Within ML-r2SCAN+rVV10, amorphous Ta81Ti12Y7 oxide (remark: a learned potential made the glass) is found to have a Young's modulus E of 94 GPa.

Within ML-r2SCAN+rVV10, S-As glass (13 at.% As, balance S) (remark: a learned potential made the glass) is found to have a Young's modulus E of 10.6 GPa.

Within ML-r2SCAN+rVV10, amorphous Ti47La31Ge18Nb4 oxide (remark: a learned potential made the glass) is found to have a Young's modulus E of 94 GPa.

Within ML-r2SCAN+rVV10, Sb-Te-As glass (32 at.% Te and 8 at.% As, balance Sb) (remark: a learned potential made the glass) is found to have a Young's modulus E of 26.4 GPa.

(Sn0.69Ge0.31)O2 glass was studied in ML-r2SCAN+rVV10 (remark: a learned potential made the glass), where its Young's modulus E equals 105 GPa.

Sb-Te-Ge-S glass (27 at.% Te, 19 at.% Ge and 12 at.% S, balance Sb) was studied in ML-r2SCAN+rVV10 (remark: a learned potential made the glass), where its Young's modulus E equals 27.5 GPa.

Si0.814N0.186:H glass (3 at.% H, mass density 2.608 g cm⁻³) was studied in ML-r2SCAN+rVV10 (remark: a learned potential made the glass), where its Young's modulus E equals 141 GPa.

amorphous Al50Na27B18Fe5 oxide was studied in ML-r2SCAN+rVV10 (remark: a learned potential made the glass), where its Young's modulus E equals 73 GPa.

tin aluminum zinc oxide glass (Sn0.67Al0.17Zn0.16O1.755) was studied in ML-r2SCAN+rVV10 (remark: a learned potential made the glass), where its Young's modulus E equals 131 GPa.

S-Ge-As glass (29 at.% Ge and 15 at.% As, balance S) was studied in ML-r2SCAN+rVV10 (remark: a learned potential made the glass), where its Young's modulus E equals 21.3 GPa.

Within ML-r2SCAN+rVV10, Se-S-Ge glass (24 at.% S and 7 at.% Ge, balance Se) (remark: a learned potential made the glass) is found to have a Young's modulus E of 11.0 GPa.

Within ML-r2SCAN+rVV10, amorphous Sn65In24Ga11 oxide (remark: a learned potential made the glass) is found to have a Young's modulus E of 124 GPa.

Within ML-r2SCAN+rVV10, aluminum hafnium tungsten oxide glass (Al0.59Hf0.3W0.11O1.815) (remark: a learned potential made the glass) is found to have a Young's modulus E of 131 GPa.

Fe-P-W-N glass (17 at.% P, 8 at.% W and 5 at.% N, balance Fe) was studied in ML-DFT (r2SCAN) (remark: a learned potential made the glass; the modulus is about 15% above a fully relaxed glass's), where its Young's modulus E equals 152 GPa.

Within ML-r2SCAN+rVV10, (Ga0.58B0.42)2O3 glass (remark: a learned potential made the glass) is found to have a Young's modulus E of 81 GPa.

Within ML-r2SCAN+rVV10, amorphous Si43B29P21Te7 oxide (remark: a learned potential made the glass) is found to have a Young's modulus E of 48.3 GPa.